Crystal	Space group	Method	Enthalpy of formation [eV/atom]
Rb5Na13(BO3)6	Cmcm	ML-r2SCAN meta-GGA	-2.12